Neural-network predictions for known or invented materials (not first-principles results).

When the (0001) surface of Lu2Fe3O7 [P63/mmc] is calculated with ML-r²SCAN, the surface energy σ is 1.11 J m⁻².
When KxAg1−xTaO3 (x = 0.5)/KNbxSb1−xO3 (x = 0.25), pseudomorphic on Ba0.5Pb0.5TiO3(001) is calculated with an ML model of a dielectric-dependent hybrid + SOC (remark: this method failed a lab check), the E_c(second layer) - E_c(first layer) is -0.96 eV.
When the Au(100)/CaO(100) contact is calculated with ML-r2SCAN+rVV10 with HSE06 band edges (remark: this method failed a lab check), the Φ_Bn is 3.36 eV.
We ran ML-r2SCAN+rVV10 on orthorhombic K3S4Sb and found that its r2SCAN-BTE orientationally averaged lattice thermal conductivity at room temperature in the isotopically pure limit is 0.45 W m⁻¹ K⁻¹.